Surrogate-model predictions for real and hypothetical materials (not first-principles results).

Task: estimate the ML-r2SCAN and r2SCAN+rVV10 result for triclinic Cs4In2Se5 (cesium indium selenide) (P-1).
Answer: static εr 8.8

Task: estimate the ML-r2SCAN and r2SCAN+rVV10 result for tetragonal HgCdS2 (mercury cadmium sulfide) (I-42d).
Answer: static εr 14.2

Q: What does ML-r2SCAN meta-GGA give for rhombohedral Lu2SnO4 (lutetium tin oxide) (R-3)?
A: The static εr is 14.7.

Task: estimate the ML-r2SCAN+rVV10 and HSE06 result for orthorhombic KLiUSe3 (potassium lithium uranium selenide) (Cmcm).
Answer: static εr 11.0

Task: estimate the ML-r2SCAN meta-GGA result for tetragonal Cu4VS4 (copper vanadium sulfide) (I-42m).
Answer: static εr 11.0

Task: estimate the ML-r2SCAN+U and HSE06 result for monoclinic Sc4Os3RhO14 (scandium osmium rhodium oxide) (P21).
Answer: static εr 22.2

Task: estimate the ML-r2SCANh result for monoclinic Bi2(SO3)2(SO4) (C2/c).
Answer: static εr 17.8

Q: What does ML-r2SCAN meta-GGA give for trigonal Ga36SbN35 (P3m1)?
A: The static εr is 10.6.

Q: What does ML-r2SCAN meta-GGA give for Rb3BiO3 (I-43m)?
A: The static εr is 6.8.

Task: estimate the ML-r2SCAN and r2SCAN+rVV10 result for orthorhombic As2GeS4 (Pnma).
Answer: static εr 14.4

Task: estimate the ML-r2SCAN meta-GGA result for hexagonal BaCdOS (P63mc).
Answer: static εr 11.3

Q: What does ML-r2SCAN meta-GGA give for LuAl2Cl9 (P-3m1)?
A: The static εr is 4.13.

Task: estimate the ML-r2SCAN meta-GGA result for rhombohedral HgAl4P4Se (R3m).
Answer: static εr 11.3

Task: estimate the ML-r2SCAN0 result for monoclinic CrSiCl7 (P21).
Answer: static εr 4.35

Q: What does ML-r2SCAN meta-GGA give for orthorhombic Al6TeO12 (Iba2)?
A: The static εr is 9.9.

Task: estimate the ML-r2SCAN meta-GGA result for La2Ag3BiS6 (C2/m).
Answer: static εr 37.1